# Output of a DFT surrogate for known or invented materials (not calculations)

At the ML-DFT-r2SCAN level, Ni$_{21}$Y$_2$La$_6$ [Fm$\bar{3}$m] shows a S-wave velocity V$_S$ of 2.13 km s⁻¹. At the ML-r²SCAN+U level, Cs$_3$RbFe$_4$F$_{12}$ [Cm] shows a predicted dE_g/d ln V of 0.05 eV. At the ML-r²SCAN+rVV10 shifted to the HSE06 gap level, ZnB₂Se₄ [I4̄2m, tetragonal] shows a direct contribution to the absorption coefficient at 589 nm of 0.0 per μm. At the ML-DFT-r2SCAN level, Mg3V4Ni3Rh2 [Cm] shows a ρ of 6.61 g cm⁻³.